crystal & space group & case & theory & result \\
\hline
Pd & Fm-3m & dilute Mo solute & ML-r2SCAN & heat of solution from its element -0.71 eV \\
monoclinic gallium sulfide Ga$_3$S$_5$ & C2/m & - & ML-r²SCAN+rVV10 & formation energy -0.69 eV/atom \\